compound & symmetry & case & theory & remark & result \\
\hline
R-3c NaNO3(10-14) on P63mc GaN(10-10), fit 2 & - & - & ML-r2SCAN+rVV10 with HSE06 band edges & - & valence offset (film less substrate) -2.43 eV \\
SrIn3Ir & Pm-3m & - & ML-DFT (r2SCAN) & - & plasma frequency 3.10 eV \\
NbTc$_{2}$ & P6$_{3}$/mmc & - & ML-DFT (r2SCAN) & - & phonon-limited resistivity at 300 K 142 μΩ cm \\
crystalline Co$_{3}$W gate electrode on a-ZrO$_{2}$ & - & - & ML-DFT (r2SCAN) & a learned potential made the glass; this method failed a lab check & effective work function 4.22 eV \\
a-BaO–Y$_{2}$O$_{3}$–La$_{2}$O$_{3}$–HfO$_{2}$ (53.8 mol% BaO, 13.1 mol% Y$_{2}$O$_{3}$, 11.9 mol% La$_{2}$O$_{3}$, 21.2 mol% HfO$_{2}$) & - & - & ML-r2SCAN+rVV10 & a learned potential made the glass & density 6.04 g/cm³ \\
LiInO2 & R-3m & (0001) surface & ML-DFT (r2SCAN) & - & surface energy 0.70 J/m2 \\
(100) Na$_{3}$Ca$_{2}$ZrO$_{6}$ surface & C2/m & - & ML-DFT (PBEsol) & - & work function 4.79 eV \\
Co$_{2}$Nb$_{5}$O$_{16}$ & P2$_{1}$/m & - & ML-r2SCAN+U & - & mean electron mass 10.3 m_e \\
Ni(001) on BaO-ended BaTiO3(001) (cubic perovskite structure) & - & - & ML-r2SCAN+rVV10 with HSE06 band edges & - & electron barrier 1.21 eV \\
a-SnO$_{2}$–Ga$_{2}$O$_{3}$–In$_{2}$O$_{3}$–Al$_{2}$O$_{3}$ (59.2 mol% SnO$_{2}$, 15.5 mol% Ga$_{2}$O$_{3}$, 15.5 mol% In$_{2}$O$_{3}$, 9.9 mol% Al$_{2}$O$_{3}$) & - & - & ML-DFT (r2SCAN) & a learned potential made the glass & static dielectric constant 13.6 \\
PbGdFeTiO$_{6}$ & Pc & - & ML-DFT (r2SCAN) & - & predicted band gap 1.46 eV \\
Sm$_{2}$MgSnO$_{6}$ & P2$_{1}$/c & - & ML-DFT (r2SCAN) & - & hole mass 2.93 m_e \\